* tetragonal Rb3Ca2H7 in I4/mmm: ML-DFT-r2SCAN predicted Eg^dir (with SOC) 3.80 eV
* tetragonal Cs2TlZrOF5 in I4mm: ML-DFT-HSE06 predicted Eg^dir (with SOC) 5.32 eV
* K2ZnPb in Cmcm: ML-DFT-r2SCAN predicted Eg^dir (with SOC) 0.49 eV
* monoclinic PbLuF5 in C2/c: ML-DFT-HSE06 predicted Eg^dir (with SOC) 6.16 eV
* orthorhombic Ba4Co6O13 in Iba2: ML-DFT-HSE06 predicted Eg^dir (with SOC) 1.99 eV
* Sr4EuF10 in I4/mmm: ML-DFT-HSE06 predicted Eg^dir (with SOC) 2.62 eV
* monoclinic Li2Tl3Au5Cl20 in P2/c: ML-r²SCAN+rVV10 predicted Eg^dir (with SOC) 1.57 eV
* hexagonal AgGaO2 in P63/mmc: ML-DFT-HSE06 predicted Eg^dir (with SOC) 3.49 eV
* monoclinic Cs3ThF7 in Cm: ML-DFT-r2SCAN predicted Eg^dir (with SOC) 6.40 eV
* triclinic YIn17Al6O36 in P1: ML-DFT-HSE06 predicted Eg^dir (with SOC) 3.45 eV
* orthorhombic RbTlNa2Cl4 in Fdd2: ML-DFT-HSE06 predicted Eg^dir (with SOC) 4.51 eV
* monoclinic Sr3Al2Sb4 in C2/c: ML-DFT-HSE06 predicted Eg^dir (with SOC) 0.98 eV
* NaKSn2Sb2 in Cc: ML-DFT-HSE06 predicted Eg^dir (with SOC) 0.74 eV
* monoclinic Rb2Bi2HfSe6 in C2/m: ML-DFT-HSE06 predicted Eg^dir (with SOC) 1.93 eV
* monoclinic CsTiWS8 in Pm: ML-r²SCAN+rVV10 predicted Eg^dir (with SOC) 1.04 eV
* triclinic Li4GaOsO6 in P1: ML-DFT-HSE06 predicted Eg^dir (with SOC) 2.70 eV
* monoclinic MoO2(SeO3) in Cc: ML-DFT-HSE06 predicted Eg^dir (with SOC) 3.38 eV
* NaPtFeO4 in Imma: ML-DFT-r2SCAN predicted Eg^dir (with SOC) 1.31 eV
* orthorhombic BiVSe4 in Cmcm: ML-DFT-r2SCAN predicted Eg^dir (with SOC) 0.56 eV
* cubic Sr2IrNbO6 in Fm-3m: ML-DFT-HSE06 predicted Eg^dir (with SOC) 2.81 eV
* tetragonal Be2SnSiP4 in I-4: ML-DFT-HSE06 predicted Eg^dir (with SOC) 1.78 eV
* monoclinic K14Na2Ni7Sb8Pd in P21: ML-r²SCAN+rVV10 predicted Eg^dir (with SOC) 0.69 eV
* orthorhombic Fr2FeBr3F in Amm2: ML-DFT-HSE06 predicted Eg^dir (with SOC) 3.49 eV
* orthorhombic K2AuBi in Cmcm: ML-DFT-HSE06 predicted Eg^dir (with SOC) 1.33 eV
* trigonal Al4Ga5SiAs11 in P-31c: ML-DFT-HSE06 predicted Eg^dir (with SOC) 1.24 eV
* rhombohedral Sr2Re6S11 in R-3c: ML-DFT-HSE06 predicted Eg^dir (with SOC) 2.10 eV
* K2W2O7 in C2/m: ML-DFT-r2SCAN predicted Eg^dir (with SOC) 4.57 eV
* In2HfCl6 in P4/mmm: ML-r²SCAN+rVV10 predicted Eg^dir (with SOC) 3.41 eV
* orthorhombic Bi3YO6 in Cmc21: ML-GW (G0W0 from r²SCAN) predicted Eg^dir (with SOC) 3.32 eV
* monoclinic KTmBr4 in C2/c: ML-r²SCAN+rVV10 (remark: 4f levels left out) predicted Eg^dir (with SOC) 4.48 eV
* tetragonal Na2SI4 in I4/mmm: ML-DFT-HSE06 predicted Eg^dir (with SOC) 2.25 eV
* hexagonal Cs2HfH6 in P-62m: ML-DFT-HSE06 predicted Eg^dir (with SOC) 4.55 eV